Wherever a method is named below, the value is a machine-learned estimate of what it would give, not a calculation or measurement. Some random noise has been added.

According to ML-predicted r²SCAN, the dopant segregation energy (best interface site relative to the semiconductor interior, negative if the interface is preferred) for zinc at an interstitial site at the junction of Y and Si (110) (remark: an idealized interface) equals -3.0 eV.
Checked the ML-predicted HSE binding energy (positive if they attract) (between neutral defects) for the (Au_Ga–Nbᵢ) defect complex in zinc-blende GaAs and got about 1.97 eV.
Turning to the Mn_i defect in the interfacial region of amorphous TaYO4/Si (100) (remark: an idealized interface; a learned potential made the glass), the ML-predicted r²SCAN segregation energy (best interface site versus semiconductor bulk, negative values favour pile-up) amounts to 0.17 eV.
System: S on O's site next to interstitial Cu in α-Al2O3 (R-3c); functional: ML-predicted HSE; pair binding energy (energy cost of separating the pair) for neutral defects: about 0.3 eV.
